Estimates for ideal, clean interfaces

Fm-3m Au(110) on Pna21 LiB3O5(100)
functional: ML-predicted r2SCAN+rVV10
remark: this method failed a lab check: work of separation
work of separation: 0.63 J/m²

ZnO (0001)B (P63mc)/BAs (111)B (F-43m) stack
functional: ML-predicted r2SCAN+rVV10
work of separation: 2.16 J/m²

Os (0001) (P63/mmc)/ErMg (100) (Pm-3m) stack
functional: ML-predicted r2SCAN+rVV10
work of separation: 3.84 J/m²

Au (111) coating on YSi (010)
functional: ML-predicted r2SCAN+rVV10
remark: this method has passed no lab check, and failed one on pairs that react
work of separation: 2.52 J/m²